Estimates for ideal, clean interfaces

compound; method; remark; W_sep [J/m²]
PdCu3(100) deposited on Rh(110); ML-predicted r2SCAN+rVV10; -; 4.24
Fm-3m ErSb(100) on P-4m2 CdZnTe2(112) [zincblende (110)]; ML-predicted r2SCAN+rVV10; this method failed a lab check: work of separation; 0.51
Pm-3m Sc3InN(110) on P-3m1 Ag2F(10-10); ML-predicted r2SCAN+rVV10; -; 3.52
LaSb(100) deposited on VB(010); ML-predicted r2SCAN+rVV10; -; 2.21